A machine-learned model estimated all of the following values to approximate the stated functional; they are not calculations or measurements. Some random noise has been added.

In the case of a Mn–Cu defect pair (Mn_Ge–Cu_i) in rutile germanium(IV) oxide, the pair binding energy (positive if bound) for neutral defects from ML-predicted hybrid DFT (HSE06) is about 3.6 eV.
We report the ML-predicted hybrid DFT (HSE06) complex binding energy (neutral pair from neutral constituents, positive means attraction) for the complex formed by C at the Ge position and Br at the Ge position in zinc-blende SiGe (#216, ordered arrangement of the alloy atoms) as 0.9 eV.
Using ML-predicted DFT (r2SCAN), we find that the relaxed adhesion energy (work per area to split the interface, minimized over which surface keeps the impurity) for the Cd(0001)/NiGe(111) (MnP structure) stack with 7.4 atoms of oxygen per square nanometre between the layers (remark: not checked against measurements) is 1.2 J/m^2.
Density functional theory with ML-predicted DFT (r2SCAN) puts the relaxed work of adhesion for Si₃N₄(0001) (β-silicon nitride structure) covered first with a sheet density of 1.2e15 phosphorus atoms per cm² and then with Ni(111) (remark: not checked against measurements) at 1.4 J/m^2.
Entry for a single bismuth atom replacing Si at the interface between a-Zn₀.₇Zr₀.₃O₁.₃ and Si(100) (remark: an idealized interface; a learned potential made the glass): ML-predicted DFT (r2SCAN) interface segregation energy (lowest-energy interface site minus semiconductor bulk site) = -0.98 eV.
With ML-predicted hybrid DFT (HSE06), the defect-pair binding energy for the nearest-neighbour pair of one indium atom in place of a host Te atom and an extra copper atom on the monolayer in 1L-MoTe₂ (remark: all defects neutral) is 1.50 eV.
The short answer is that the ML-predicted DFT (r2SCAN) relaxed work of separation for Sn(100) deposited over 7.7e14 atoms/cm² of boron on Al₂O₃(0001) (corundum structure) (remark: not checked against measurements) is 0.70 J/m^2.
According to ML-predicted DFT (r2SCAN), the interfacial segregation energy (energy at the preferred interface site, taking the semiconductor interior as zero) for an interstitial chromium atom at the buried interface of CoAl-covered Si(100) (remark: an idealized interface) equals -1.86 eV.
For a complex of the aluminum adatom and the boron-on-Mo substitution at nearest-neighbour separation in 1L-MoS₂, ML-predicted hybrid DFT (HSE06) gives the pair binding energy (energy of the isolated neutral defects minus that of the neutral pair) as 3.55 eV.
With exchange and correlation described by ML-predicted DFT (r2SCAN), the relaxed film-substrate work of separation for the Na(110)-on-Ru-terminated RuSi(111) (caesium chloride structure) interface carrying 1.33 ML of nitrogen (remark: not checked against measurements) is 1.3 J/m^2.
